{"formula": "MgBe3Al5AuS12", "sg": "Pm", "xc": "ML-HSE", "high-frequency relative permittivity": 5.1}